Estimates, from a fitted model

compound | ML-estimated heat conductivity [W/(m K)]
CsZn2InO4 3.49
AgBiSr0.02S0.98O 0.58
Ag0.4Cu0.6GaSe2 1.61
TeMoSb 4.11
LaAsS2O 1.55
AuSbSe2 0.90
Ce3(InO3)S3 2.07
FePO3 3.82
RbY0.55Lu0.45F4 1.97
Cd0.38Mn0.62Te 1.61
AsBiSe2S 0.71
ZrCuP2 14.7
Sr3In2Pt2O10 3.13
Sb2Te2.66Se0.34 1.00
CoAlO3 11.4
BiTe3Tl3 0.358
N0.43C0.57 46.7
Nd1.43La0.57Pt2O7 3.46
Cs11Mg8H27 2.02
YbGdSe3 (Pnma) 1.07
Ga0.05Al0.95Cl3 1.73
Si0.999As0.001 107
ZnGeAsP 9.7
K0.5Na0.5MgBi 2.11